AgTa7S14 (No. 176) by ML-DFT (r2SCAN) → plasma energy 1.8 eV